Task: estimate the ML-r2SCAN+rVV10 result for monoclinic C12H13Cl3O (No. 4).
Answer: hole mass 9.7 m_e

Q: What does ML-r2SCAN+rVV10 with HSE06 band edges give for Cu2SiS3 (010) on SnNb2O6 (100)?
A: The valence offset (film less substrate) is 0.50 eV.

Q: What does ML-r2SCAN+rVV10 give for GaP (100) on hexagonal La (0001) (remark: this method failed a lab check)?
A: The work of separation is 2.91 J/m².

Task: estimate the ML-r²SCAN result for monoclinic BiSbO2S (No. 14).
Answer: energy of formation -1.05 eV/atom

Task: estimate the ML-r²SCAN result for Be2SSe (P-4m2).
Answer: shear modulus 63 GPa

Q: What does ML-r²SCAN give for hexagonal CeNp2Ag3IrRh2 (No. 189)?
A: The shear modulus is 34.2 GPa.

Q: What does ML-r²SCAN give for the (10-17) facet of rhombohedral Zr2CuZn3 (No. 166)?
A: The surface energy is 1.74 J/m2.

Task: estimate the ML-r2SCAN+rVV10 result for amorphous La0.86Mg0.14O1.43 (remark: a learned potential made the glass).
Answer: density 5.97 g/cm³

Task: estimate the ML-r²SCAN result for a MgCu2 contact on O-terminated diamond (100).
Answer: interface energy -3.71 J/m²

Task: estimate the ML-r2SCAN with HSE06's shift result for amorphous Al0.57Ti0.28Hf0.15O1.715 (remark: a learned potential made the glass; this method failed a lab check).
Answer: estimated Tauc gap 4.34 eV

Q: What does ML-HSE06 give for Fe5Bi7O18 (P-31m)?
A: The estimated band gap is 3.05 eV.

Q: What does ML-r2SCAN+rVV10 give for Nb5Se4 (100) on CuGaS2 (110) (remark: this method failed a lab check)?
A: The work of separation is 0.43 J/m².

Q: What does ML-r2SCAN+rVV10 give for the interface between Ir (001) and Ti-terminated Ti5Si3 (10−11) (remark: this method failed a lab check)?
A: The work of separation is 5.68 J/m².

Q: What does ML-r2SCAN+rVV10 with HSE06 band edges give for monoclinic ZrO2 (110) on ScPO4 (110)?
A: The valence offset (film less substrate) is 1.17 eV.

Task: estimate the ML-r²SCAN result for amorphous Si35Al34Ti31 oxide (remark: a learned potential made the glass).
Answer: formation energy -3.02 eV/atom

Task: estimate the ML-r²SCAN result for amorphous Ge85Mg11Cr4 oxynitride with 18% N (remark: a learned potential made the glass).
Answer: static dielectric constant 8.4

Task: estimate the ML-r²SCAN result for crystalline HfAlN2 in contact with ZrO2, interfacial oxygen 4.5 nm⁻² (remark: a learned potential made the glass; this method failed a lab check).
Answer: effective work function 3.57 eV

Q: What does ML-r2SCAN with HSE06's shift give for amorphous Ge39Sb13Te48 (remark: a learned potential made the glass; this method failed a lab check)?
A: The estimated Tauc gap is 0.39 eV.

Q: What does ML-r2SCAN+rVV10 give for 2L-LuNiAs2Se6 (remark: this method failed a lab check)?
A: The work of separation is 0.306 J/m².

Q: What does ML-r2SCAN, without spin-orbit coupling, over all directions give for tetragonal MgHfN2 (No. 141)?
A: The mean electron mass is 0.28 m_e.

Task: estimate the ML model of a dielectric-dependent hybrid + spin-orbit coupling result for the La0.5Bi0.5Al0.75Sc0.25O3–LaAl0.5Y0.5O3 heterointerface, strained to LaAlO3 (001) (remark: this method failed a lab check).
Answer: hole barrier from the first layer into the second 0.43 eV

Task: estimate the ML-r2SCAN+rVV10 result for Fd-3m HfMo2(110) on Pm-3m NdHg(110) (remark: this method failed a lab check).
Answer: work of separation 3.04 J/m²

Task: estimate the ML-r2SCAN+rVV10 with HSE06 band edges result for a Pd (110) contact to ML SnS (remark: this method failed a lab check).
Answer: electron barrier 0.95 eV

Task: estimate the ML-r2SCAN+U result for orthorhombic BeCuBiB2O7 (No. 62) (remark: without LO-TO splitting).
Answer: top optical phonon 1317 cm-1

Q: What does ML-r²SCAN give for amorphous Mg0.36Zr0.36W0.28O1.92 (remark: a learned potential made the glass)?
A: The static dielectric constant is 15.5.

Task: estimate the ML-r²SCAN result for SmTaN2 (Pnma).
Answer: plasma frequency 2.34 eV

Q: What does ML-r²SCAN give for Sr2Zn4InPd3 (P-4m2)?
A: The plasma frequency is 4.84 eV.

Q: What does ML-r²SCAN give for CsGaMoS2(PS4)2 (Fmm2) (remark: without LO-TO splitting)?
A: The top optical phonon is 612 cm-1.

Task: estimate the ML-r²SCAN result for trigonal Ba3PbZr2O9 (No. 164).
Answer: mean electron mass 0.64 m_e

Task: estimate the ML-r²SCAN result for orthorhombic Ti15MoN8 (No. 44).
Answer: estimated band gap 0.00 eV

Task: estimate the ML-HSE06 + spin-orbit coupling result for the Ge–Si0.375Ge0.625 heterointerface, strained to GaAs (001) (remark: this method failed a lab check).
Answer: electron barrier from the first layer into the second -0.14 eV

Q: What does ML-r2SCAN+rVV10 with HSE06 band edges give for a Rh (100) contact to ML PdS2 (remark: this method failed a lab check)?
A: The electron barrier is 0.78 eV.